# Values estimated by a neural network

At the ML-r2SCAN level, amorphous SiO2/HfO2 with an oxide layer of Tl, at 10.9×10¹⁴ cations/cm² (remark: a learned potential made the glass; this method failed a lab check; the HfO2 is largely crystalline) shows a ΔVT of -1.157 V. According to ML-r2SCAN, amorphous SiO2/HfO2 with an oxide layer of Nb (remark: a learned potential made the glass; this method failed a lab check; the HfO2 is largely crystalline) has a ΔVT of -0.238 V. At the ML-r2SCAN level, a-SiO₂/a-HfO₂ (oxide layer: 75% Ce + 25% Li) (remark: a learned potential made the glass; this method failed a lab check; the HfO2 is largely crystalline) shows a ΔVT of -0.605 V. According to ML-r2SCAN, amorphous SiO2/HfO2 with an oxide layer of 50% Ag and 50% Ra (remark: a learned potential made the glass; this method failed a lab check; the HfO2 is largely crystalline) has a ΔVT of -1.214 V. At the ML-r2SCAN level, a-SiO₂/a-HfO₂ (oxide layer: 50% Ca + 50% Ce) (remark: a learned potential made the glass; this method failed a lab check; the HfO2 is largely crystalline) shows a ΔVT of -0.632 V. According to ML-r2SCAN, amorphous SiO2/HfO2 with an oxide layer of Tb, at 10.9×10¹⁴ cations/cm² (remark: a learned potential made the glass; this method failed a lab check; the HfO2 is largely crystalline) has a ΔVT of -0.410 V. At the ML-r2SCAN level, a-SiO₂/a-HfO₂ (oxide layer: 75% Nd + 25% Pr) (remark: a learned potential made the glass; this method failed a lab check; the HfO2 is largely crystalline) shows a ΔVT of -0.590 V. According to ML-r2SCAN, a-SiO₂/a-HfO₂ (oxide layer: 75% In + 25% Y) (remark: a learned potential made the glass; this method failed a lab check; the HfO2 is largely crystalline) has a ΔVT of -0.210 V. At the ML-r2SCAN level, a-SiO₂/a-HfO₂ (oxide layer: 75% Po + 25% P) (remark: a learned potential made the glass; this method failed a lab check; the HfO2 is largely crystalline) shows a ΔVT of -0.980 V. At the ML-r2SCAN level, a-SiO₂/a-HfO₂ (Pb oxide layer) (remark: a learned potential made the glass; this method failed a lab check; the HfO2 is largely crystalline) shows a ΔVT of -0.914 V. At the ML-r2SCAN level, amorphous SiO2/HfO2 with an oxide layer of P, at 10.9×10¹⁴ cations/cm² (remark: a learned potential made the glass; this method failed a lab check; the HfO2 is largely crystalline) shows a ΔVT of -0.478 V. At the ML-r2SCAN level, amorphous SiO2/HfO2 with an oxide layer of 75% In and 25% V (remark: a learned potential made the glass; this method failed a lab check; the HfO2 is largely crystalline) shows a ΔVT of -0.130 V.